BaIn4La2Pd4Ru9 (P6/mmm, No. 191) / ML-DFT (r2SCAN) / interband ε2 (1.5 eV) 30.2
Zr3Co2AgAl3 (P-62m) / ML-DFT (r2SCAN) / interband ε2 (1.5 eV) 36.0